Surrogate-model predictions

When Cmcm Y3Ge4(001) on I-42d MgGeP2(110) is calculated with ML-predicted r2SCAN+rVV10 (remark: this method failed a lab check: work of separation), the work of separation (WoS) is 1.61 J m-2.

When Ir4Si5(100) (P2_1/m) grown on W(111) (Pm-3n) is calculated with ML-predicted r2SCAN+rVV10, the work of separation (WoS) is 4.92 J m-2.

When RhSi(110) (P2_13) grown on Pd3Sn(110) (Pm-3m) is calculated with ML-predicted r2SCAN+rVV10, the work of separation (WoS) is 3.16 J m-2.

When FePt(101) (P4/mmm) grown on LaCd(100) (Pm-3m) is calculated with ML-predicted r2SCAN+rVV10, the work of separation (WoS) is 3.33 J m-2.

We ran ML-predicted r2SCAN+rVV10 on P4/nmm CuMnAs(001) on Fm-3m YN(100) (remark: this method failed a lab check: work of separation) and found that its work of separation (WoS) is 1.78 J m-2.

When V3Sn(100) (Pm-3n) grown on ScS(100) (Fm-3m) is calculated with ML-predicted r2SCAN+rVV10, the work of separation (WoS) is 1.68 J m-2.

When ZnO(11-20) (P6_3mc) grown on GaAs(110) (F-43m) is calculated with ML-predicted r2SCAN+rVV10, the work of separation (WoS) is 0.91 J m-2.

When Ni3Sn4(100) (C2/m) grown on Ir2P(100) (Fm-3m) is calculated with ML-predicted r2SCAN+rVV10, the work of separation (WoS) is 3.91 J m-2.

We ran ML-predicted r2SCAN+rVV10 on BaNbO3(110) (Pm-3m) grown on LaSn3(110) (Pm-3m) and found that its work of separation (WoS) is 1.03 J m-2.

When Pm-3m MgAg(110) on Fm-3m Mg2Sn(110) is calculated with ML-predicted r2SCAN+rVV10 (remark: this method failed a lab check: work of separation), the work of separation (WoS) is 1.61 J m-2.

We ran ML-predicted r2SCAN+rVV10 on RuO2(100) (P4_2/mnm) grown on Ag2GeO3(011) (P2_12_12_1) (remark: this method failed a lab check: work of separation) and found that its work of separation (WoS) is 1.6 J m-2.

When CaO2(001) (I4/mmm) grown on LaAlO3(01-12) (R-3c) is calculated with ML-predicted r2SCAN+rVV10, the work of separation (WoS) is 0.94 J m-2.

When Co(100) (Fm-3m) grown on SrBi2Ta2O9(100) (Cmc2_1) is calculated with ML-predicted r2SCAN+rVV10 (remark: this method failed a lab check: work of separation), the work of separation (WoS) is 1.91 J m-2.

We ran ML-predicted r2SCAN+rVV10 on Sn(100) on TiB(210) (remark: this method has passed no lab check, and failed one on pairs that react) and found that its interfacial cleavage energy is 2.4 J m-2.

We ran ML-predicted r2SCAN+rVV10 on Ga(010) on MgO(110) (rock salt structure) (remark: this method failed a lab check: a work of adhesion's change between two substrates) and found that its interfacial cleavage energy is 1.25 J m-2.

We ran ML-predicted r2SCAN+rVV10 on R32 Ni3Se2(11-20) on Pm-3m YPt3(100) and found that its work of separation (WoS) is 3.33 J m-2.